Approximate values from a learned model for known or invented materials

| Compound | Functional | Remark | Result |
|---|---|---|---|
| P4/nmm CaHBr(001) on Fm-3m Xe(100) | ML-r²SCAN+rVV10 with HSE06 band edges | - | VBO (CaHBr − Xe) 0.91 eV |
| SnO2(100) covered by AlF3(0001) | ML-r²SCAN+rVV10 with HSE06 band edges | - | VBO (AlF3 − SnO2) -2.44 eV |
| CaSnF6(01-12) covered by cubic C(100) | ML-r²SCAN+rVV10 with HSE06 band edges | - | VBO (C − CaSnF6) 4.77 eV |
| Ba3W2O9(11-23) covered by BaS(100) | ML-r²SCAN+rVV10 with HSE06 band edges | - | VBO (BaS − Ba3W2O9) 2.19 eV |
| ZnTe(110) covered by AlInAs2(001) [zincblende (100)] | ML-r²SCAN+rVV10 with HSE06 band edges | - | VBO (AlInAs2 − ZnTe) 0.09 eV |
| R-3m GeSb2Te4(0001) on Pna21 BeSiN2(010) | ML-r²SCAN+rVV10 with HSE06 band edges | - | VBO (GeSb2Te4 − BeSiN2) 2.41 eV |
| R-3m RbSmO2(0001) on Fd-3m ZnGa2O4(100) | ML-r²SCAN+rVV10 with HSE06 band edges | 4f levels left out | VBO (RbSmO2 − ZnGa2O4) 3.00 eV |
| RuSi(110) covered by Cu2CdSiSe4(010) | ML-r²SCAN+rVV10 with HSE06 band edges | - | VBO (Cu2CdSiSe4 − RuSi) -0.78 eV |